Q: What does ML-HSE06+SOC give for the InxGa1−xAs (x = 0.4375)–In0.5Al0.5As0.25P0.75 heterointerface (substrate: In0.625Al0.375As(001)) (remark: this method failed a lab check)?
A: The CBM of In0.5Al0.5As0.25P0.75 relative to In0.4375Ga0.5625As is 0.73 eV.

Task: estimate the ML-r²SCAN+rVV10 result for Ce2PF2 (R-3m).
Answer: shear modulus of elasticity 37.4 GPa